Crystal	Functional	Remark	Schottky barrier Φ$_{n}$ [eV]
BP (110) contacted by ZrGa$_{2}$	ML-r2SCAN with HSE06 band edges	this method failed a lab check	1.28
PdSi on 4H-SiC(0001)	ML-r2SCAN with HSE06 band edges	this method failed a lab check	1.65
InGaP$_{2}$ (001) contacted by Hf$_{5}$Sn$_{3}$	ML-r2SCAN with HSE06 band edges	this method failed a lab check	0.81
4H-SiC (000$\bar{1}$) contacted by CuZn	ML-r2SCAN with HSE06 band edges	this method failed a lab check	2.55